Machine-learning estimates, not calculations

With ML-predicted HSE06, we obtain for Mg on Ge's site next to Si on Ge's site in alpha-quartz GeO2 in P3121 an association energy (Mg_Ge (q = +2) + Si_Ge (q = 0) ⇌ (Mg_Ge–Si_Ge) (q = +2), energy released on pairing) of 0.47 eV.
With surrogate HSE06, we obtain for La on C's site next to S on C's site in 3C-SiC in F-43m an association energy (neutral pair from neutral constituents, energy released on pairing) of 1.46 eV.
Calculations on the Va_Hf–W_Hf pair in orthorhombic HfO2 (hafnium oxide) in Pca21, no. 29 with ML-HSE06 yield an association energy (neutral pair from neutral constituents, energy released on pairing) of 4.12 eV.
Calculations on the Na_i–Cu_i pair in α-quartz silica in P3221, no. 154 with ML-estimated HSE06 yield an association energy (Cu_i (q = -1) + Na_i (q = +1) ⇌ (Cu_i–Na_i) (q = 0), energy released on pairing) of 1.8 eV.
With ML-estimated HSE06, we obtain for W on Hf's site next to interstitial Co in HfZrO4 in Pc (an ordered alloy) an association energy (neutral pair from neutral constituents, energy released on pairing) of 0.51 eV.
Calculations on the W_Ce–Mg_Ce pair in ceria (CeO2) with ML-HSE06 yield an association energy (Mg_Ce (q = -2) + W_Ce (q = +1) ⇌ (Mg_Ce–W_Ce) (q = -1), energy released on pairing) of 0.59 eV.
With ML-predicted HSE06, we obtain for the S_O–Ag_Al pair in corundum (alumina) an association energy (neutral pair from neutral constituents, energy released on pairing) of 2.71 eV.
Calculations on the Va_Zr–Sn_Zr pair in monoclinic zirconia with ML-predicted HSE06 yield an association energy (Sn_Zr (q = 0) + Va_Zr (q = -1) ⇌ (Sn_Zr–Va_Zr) (q = -1), energy released on pairing) of 0.26 eV.
With ML-predicted HSE06, we obtain for a complex of a vanadium interstitial and a substitutional Pt atom in diamond cubic silicon in Fd-3m, no. 227 an association energy (Pt_Si (q = 0) + vanadium_i (q = +1) ⇌ (Pt_Si–vanadium_i) (q = +1), energy released on pairing) of 1.24 eV.
Calculations on the Ta_Ga–Ga_O pair in monoclinic gallium oxide with ML-estimated HSE06 yield an association energy (Ga_O (q = -1) + Ta_Ga (q = +2) ⇌ (Ga_O–Ta_Ga) (q = +1), energy released on pairing) of 1.66 eV.
Calculations on the Na_i–P_Si pair in beta-silicon nitride in P63/m, no. 176 with ML-predicted HSE06 yield an association energy (P_Si (q = -3) + Na_i (q = -1) ⇌ (P_Si–Na_i) (q = -4), energy released on pairing) of 1.11 eV.
With surrogate HSE06, we obtain for the Y_Sc–Ca_Sc pair in bixbyite scandium oxide an association energy (neutral pair from neutral constituents, energy released on pairing) of 0.11 eV.
Calculations on a complex of a vanadium interstitial and a Cr interstitial in ZB gallium arsenide with ML-estimated HSE06 yield an association energy (p-type limit, EF = Ev, energy released on pairing) of -0.25 eV.
With ML-predicted HSE06, we obtain for the Nb_Sn–C_O pair in rutile tin dioxide an association energy (neutral pair from neutral constituents, energy released on pairing) of 1.38 eV.
With estimated HSE06, we obtain for the Cr_i–C_Ga pair in wurtzite gallium nitride in P63mc, no. 186 an association energy (C_Ga (q = +1) + Cr_i (q = 0) + e⁻ ⇌ (C_Ga–Cr_i) (q = 0), energy released on pairing) of 2.43 eV.
With ML-estimated HSE06, we obtain for the Sn_Mo–O_S pair in 2H-molybdenum disulfide an association energy (O_S (q = 0) + Sn_Mo (q = -2) ⇌ (O_S–Sn_Mo) (q = -2), energy released on pairing) of 0.29 eV.
With ML-HSE06, we obtain for the W_In–Li_Ga pair in monoclinic InGaZnO4 (IGZO) in P2/m, no. 10 (an ordered alloy) an association energy (Li_Ga (q = -1) + W_In (q = +3) ⇌ (Li_Ga–W_In) (q = +2), energy released on pairing) of 1.22 eV.
Calculations on the Sn_Al–Ca_Al pair in wurtzite aluminum nitride with estimated HSE06 yield an association energy (Ca_Al (q = 0) + Sn_Al (q = +1) ⇌ (Ca_Al–Sn_Al) (q = +1), energy released on pairing) of 0.16 eV.